Estimates from a network trained on simulations for real and hypothetical materials

formula & space group & case & theory & remark & result \\
\hline
Ge4Sb2As2Se7S7 & P21/c & - & ML-r²SCAN & - & high-frequency dielectric constant ε$_∞$ (r2SCAN) 7.24 \\
Rb$_2$HfTe$_3$ (0 1 1) surface & P$\bar{1}$ & - & ML-r²SCAN & - & VBM depth below vacuum 4.15 eV \\
Na$_3$In(HPO$_4$)(PO$_4$)(OH) & C2/m & - & ML-r²SCAN & without LO-TO splitting & highest phonon wavenumber at q = 0 (without LO–TO splitting) 3204 1/cm \\
AcCu$_5$Ge$_3$ & Cmcm & - & ML-r²SCAN & - & E$_f$ -0.27 eV atom⁻¹ \\
K$_6$OS$_2$ & P$\bar{6}$2m & - & ML-r2SCAN+rVV10 & - & bulk modulus B 24.5 GPa \\
CsV6Sb2 & P3 & - & ML-r²SCAN & - & estimated E$_{gap}$ 0.00 eV \\
ThHfN$_2$Te & I$\bar{4}$m2 & - & ML-r²SCAN & - & average linear thermal expansion coefficient at 300 K 6.5 ×10⁻⁶ K⁻¹ \\
K$_3$In$_4$Bi$_4$ (0 1 5) surface & Immm & - & ML-r2SCAN+rVV10 & - & E$_{surf}$ 0.37 J/m2 \\
Cmcm La3TaO7(100) on P4/nmm NdSF(001) & - & - & ML-r2SCAN+rVV10 & this method failed a lab check & ideal work of separation 0.42 J/m2 \\
amorphous Sn79Si9Ti8In4 oxide & - & - & ML-r2SCAN with HSE06's shift & a learned potential made the glass; this method failed a lab check & estimated Tauc-plot optical bandgap 2.70 eV \\
Ag & P6$_3$/mmc & dilute Cr solute & ML-r²SCAN & - & solution energy relative to the elemental solute 0.75 eV \\
Mg5Fe3H20 & I-4 & - & ML-r²SCAN & - & E$_f$ -0.18 eV atom⁻¹ \\
La$_3$HfP$_4$ & Cmmm & - & ML-r²SCAN & - & ħω_p 3.57 eV \\
a-Sn–K–W–Zr–O (21.2 at.% Sn, 8.8 at.% K, 3.3 at.% W, 3.3 at.% Zr and 63.4 at.% O) & - & - & ML-r2SCAN+rVV10 & a learned potential made the glass & mass density ρ$_m$ 5.65 g cm⁻³ \\
MnSc$_4$Cr$_5$ReO$_{28}$ (0 1 1) surface & P1 & - & ML-r²SCAN & - & VBM depth below vacuum 8.32 eV \\
AuSn(10$\bar{1}$1)/CaIn$_2$P$_2$(0001) & - & - & ML-r2SCAN+rVV10 & this method failed a lab check & ideal work of separation 1.84 J/m2 \\